Surrogate-model predictions

* baddeleyite-type HfO2, single F atom replacing O paired with Nb substituting for Hf at nearest-neighbour distance: ML-estimated HSE06 binding energy evaluated at the host's own trapped hole's level -0.31 eV